# Predictions of a model fitted to DFT for materials that may not exist

Task: estimate the ML-r2SCAN result for HfTiCSe [#65].
Answer: modulus of rigidity 114 GPa

Task: estimate the ML-r2SCAN+rVV10 result for the Gd2O3(110) (Ia-3)/K2MgH4(001) (I4/mmm) interface (remark: this method failed a lab check).
Answer: W_sep 0.7 J m⁻²

Task: estimate the ML-r2SCAN result for Mg5Cd9IrAu [#47].
Answer: plasma energy 5.1 eV

Task: estimate the ML-r2SCAN+rVV10 result for Tl4GaBr3Cl4 (12-31) [#173].
Answer: surface energy γ 0.2 J m⁻²

Q: What does ML-r2SCAN with HSE06 band edges give for V3Pd on F-terminated diamond(110) (remark: this method failed a lab check)?
A: The n-type Schottky barrier height is 0.7 eV.

Q: What does ML-r2SCAN give for a neutral vacancy on the Ti sublattice in Hf12TiN7 [#148] (Ti-rich)?
A: The formation enthalpy is 3.5 eV.

Task: estimate the ML-r2SCAN+U+rVV10 result for CuRbGaRhO5 [#2].
Answer: bulk modulus B 71 GPa

Q: What does ML-r2SCAN give for MnIr6In5 [#65] (remark: without LO-TO splitting)?
A: The ω_max(Γ) is 229 cm^-1.

Q: What does ML-HSE06 give for SrCa3Y4Ag4Te12 [C2/m]?
A: The ε∞ is 7.6.

Q: What does ML-r2SCAN give for Ti12ZnCd7O32 (11-21) [#144] (from the bulk band edges)?
A: The ionisation energy is 7.1 eV.

Q: What does ML-r2SCAN+rVV10 give for amorphous Sb25Ge16Se59 (remark: a learned potential made the glass)?
A: The modulus of elasticity in tension is 19 GPa.

Q: What does ML-r2SCAN give for Zn3Fe on amorphous HfSiO4 (remark: a learned potential made the glass; this method failed a lab check)?
A: The WF_eff is 4.0 eV.

Task: estimate the ML-r2SCAN with HSE06 band edges result for antisite Mg on the Sr sublattice in SrMgSi [#62] (in the growth that favours it most) (remark: further charges may be stable).
Answer: midgap formation energy 0.6 eV

Task: estimate the ML-HSE06 result for Mg9SiSb2N2 [#164].
Answer: estimated band gap 0.7 eV

Q: What does ML-r2SCAN give for Ti in dilute solid solution in β-tungsten?
A: The impurity solution energy relative to its pure element is -0.4 eV.

Task: estimate the ML-RPBE result for Ba4In2HClO6 (40-1) [#15].
Answer: O adsorption energy (RPBE) 1.3 eV

Q: What does ML-r2SCAN give for MgGa2O4 (magnesium gallate) [#227]?
A: The electronic dielectric permittivity εel (r2SCAN meta-GGA) is 3.4.

Task: estimate the ML model of a dielectric-dependent hybrid with spin–orbit coupling result for La0.5Bi0.5ScO3/LaGa0.25Sc0.75O3 on Ba0.5Sr0.5TiO3(001) (remark: this method failed a lab check).
Answer: valence band discontinuity ΔEv (positive if higher in La0.5Bi0.5ScO3) 0.9 eV

Task: estimate the ML-r2SCAN+rVV10 result for LiCaP [P63/mmc].
Answer: average linear thermal expansivity at T = 300 K 17 ppm/°C

Q: What does ML-r2SCANh give for Sc2MoO6 [#146]?
A: The static εr is 30.

Q: What does ML-HSEsol give for CsRb2YTe3 [C2/m] (remark: without LO-TO splitting)?
A: The ω_max(Γ) is 188 cm^-1.

Q: What does ML-r2SCAN+rVV10 give for Pt3Sn(111)/1L BiOBr?
A: The ideal work of separation (unrelaxed) is 0.3 J m⁻².

Task: estimate the ML-r2SCAN+rVV10 result for ScOBr (scandium oxybromide) [#198] (at 300 K).
Answer: lattice thermal conductivity κ_pure of isotopically pure material 5 W m⁻¹ K⁻¹

Q: What does ML-r2SCAN give for the Al(H) alloy at 850 K?
A: The segregation free energy at grain boundaries (ΔF_seg) is -0.2 eV.